non-crystalline As37Sb17Te46 by ML-r2SCAN+D3 (remark: a learned potential made the glass) => E_form 0.1 eV/atom
Cl6K2TlU (C2/m) by ML-r2SCAN+U => estimated energy gap 2.1 eV